{"formula": "strontium molybdenum platinum oxide Sr3Mo2Pt9O24", "sg": "#65", "xc": "ML-r²SCAN", "vibrational free energy (1000 K) [meV/atom]": -199}
{"formula": "strontium telluride SrTe2", "sg": "#74", "xc": "ML-r²SCAN", "vibrational free energy (1000 K) [meV/atom]": -552}
{"formula": "Rb3Ir2Br9", "sg": "P63/mmc", "xc": "ML-r²SCAN+rVV10", "vibrational free energy (1000 K) [meV/atom]": -528}
{"formula": "lithium tetrachlorogallate", "sg": "#14", "xc": "ML-r²SCAN", "vibrational free energy (1000 K) [meV/atom]": -414}
{"formula": "RaSn2O3", "sg": "I41/amd", "xc": "ML-r²SCAN", "vibrational free energy (1000 K) [meV/atom]": -365}
{"formula": "Y2PbCrO6", "sg": "P21/c", "xc": "ML-r²SCAN+U", "vibrational free energy (1000 K) [meV/atom]": -253}
{"formula": "scandium indium nitride Sc3InN", "sg": "#221", "xc": "ML-r²SCAN", "vibrational free energy (1000 K) [meV/atom]": -298}
{"formula": "Fr4Nb2VHgF18", "sg": "#139", "xc": "ML-r²SCAN", "vibrational free energy (1000 K) [meV/atom]": -388}
{"formula": "strontium hafnium zirconium oxide Sr4HfZr3O12", "sg": "#2", "xc": "ML-r²SCAN", "vibrational free energy (1000 K) [meV/atom]": -265}
{"formula": "K2O3(OH)2", "sg": "#12", "xc": "ML-r²SCAN+U+rVV10", "vibrational free energy (1000 K) [meV/atom]": -222}
{"formula": "HfNb2V2PtC4", "sg": "#194", "xc": "ML-r²SCAN", "vibrational free energy (1000 K) [meV/atom]": -225}
{"formula": "CdICl", "sg": "#62", "xc": "ML-r²SCAN+rVV10", "vibrational free energy (1000 K) [meV/atom]": -523}
{"formula": "silver magnesium indium sulfide AgMgInS3", "sg": "#8", "xc": "ML-r²SCAN+rVV10", "vibrational free energy (1000 K) [meV/atom]": -390}
{"formula": "Mg6V3Hg2Mo9Se32", "sg": "#2", "xc": "ML-r²SCAN+U", "vibrational free energy (1000 K) [meV/atom]": -394}
{"formula": "CaY3Si3As5O24", "sg": "#15", "xc": "ML-r²SCAN", "vibrational free energy (1000 K) [meV/atom]": -176}
{"formula": "Ba2SrCuCo2F14", "sg": "#15", "xc": "ML-r²SCAN+U", "vibrational free energy (1000 K) [meV/atom]": -313}
{"formula": "Mg7Fe22O40", "sg": "Cm", "xc": "ML-r²SCAN+U", "vibrational free energy (1000 K) [meV/atom]": -190}
{"formula": "magnesium zinc selenide MgZn2Se3", "sg": "#44", "xc": "ML-r²SCAN", "vibrational free energy (1000 K) [meV/atom]": -407}
{"formula": "Sn2CS2", "sg": "#166", "xc": "ML-r²SCAN+rVV10", "vibrational free energy (1000 K) [meV/atom]": -332}
{"formula": "Co4Ag2S3O6", "sg": "P-1", "xc": "ML-r²SCAN", "vibrational free energy (1000 K) [meV/atom]": -291}
{"formula": "Ti7NbTe2Se20", "sg": "P-6m2", "xc": "ML-r²SCAN+rVV10", "vibrational free energy (1000 K) [meV/atom]": -407}
{"formula": "lithium cobalt vanadium oxide LiCo2VO6", "sg": "#36", "xc": "ML-r²SCAN+U", "vibrational free energy (1000 K) [meV/atom]": -152}
{"formula": "CdZnGe2As4", "sg": "#82", "xc": "ML-r²SCAN", "vibrational free energy (1000 K) [meV/atom]": -409}
{"formula": "lithium gallium sulfide LiGa5S8", "sg": "#5", "xc": "ML-r²SCAN", "vibrational free energy (1000 K) [meV/atom]": -317}
{"formula": "SrLaAgTe2S", "sg": "#63", "xc": "ML-r²SCAN+rVV10", "vibrational free energy (1000 K) [meV/atom]": -500}
{"formula": "zirconium palladium platinum selenide ZrPdPt2Se8", "sg": "#1", "xc": "ML-r²SCAN+rVV10", "vibrational free energy (1000 K) [meV/atom]": -414}
{"formula": "Ag3Li3Sc2F12", "sg": "Ia-3d", "xc": "ML-r²SCAN", "vibrational free energy (1000 K) [meV/atom]": -311}
{"formula": "sodium yttrium tungsten oxide NaYW2O8", "sg": "#9", "xc": "ML-r²SCAN", "vibrational free energy (1000 K) [meV/atom]": -223}
{"formula": "calcium nitride hydride", "sg": "#166", "xc": "ML-r²SCAN", "vibrational free energy (1000 K) [meV/atom]": -202}
{"formula": "lithium ytterbium scandium oxide Li5Yb3Sc2O10", "sg": "#44", "xc": "ML-r²SCAN", "vibrational free energy (1000 K) [meV/atom]": -218}
{"formula": "CuGaTeS", "sg": "#24", "xc": "ML-r²SCAN", "vibrational free energy (1000 K) [meV/atom]": -413}
{"formula": "Y4Te3S", "sg": "#65", "xc": "ML-r²SCAN+rVV10", "vibrational free energy (1000 K) [meV/atom]": -453}